# Surrogate-model predictions for possibly hypothetical materials

ML-r2SCAN+rVV10 gives amorphous As₅Te₄₄S₅₁ (at.%) (remark: a learned potential made the glass) a density (d) of 4.2 g cm⁻³.
ML-r2SCAN gives HfPt₃ on top of InAlP₂ (110) an interfacial energy of 0.9 J/m^2.
ML-r2SCAN+rVV10 predicts that the (0 1 0) surface plane of AlAs₂NaRb₂ (space group Ibam) (from the bulk band edges) has an ionization energy of 1.9 eV.
ML-HSE06 gives B₆Bi₅Cs₄Sn₆ (space group F23) an estimated band gap of 0.8 eV.
ML-r2SCAN gives crystalline VC on an a-Al₂O₃ substrate, interfacial oxygen 2 nm⁻² (remark: a learned potential made the glass) a W_sep (unrelaxed) of 2.0 J/m^2.
ML-HSE06 + spin-orbit coupling predicts that a Ga₀.₆₈₇₅In₀.₃₁₂₅As/Ga₀.₆₈₇₅In₀.₃₁₂₅Sb heterostructure, pseudomorphic on GaAs(001) (remark: this method failed a lab check) has a ΔE_c (second layer relative to the first layer) of 0.3 eV.
ML-r2SCAN+rVV10 gives amorphous Hf46La29Ti18Al7 oxide (remark: a learned potential made the glass) a modulus of elasticity of 115 GPa.
ML-RPBE gives the (0 1 0) surface plane of AlFe₆Pt₂ (space group C2/m) an E_ads(H) from RPBE of -0.4 eV.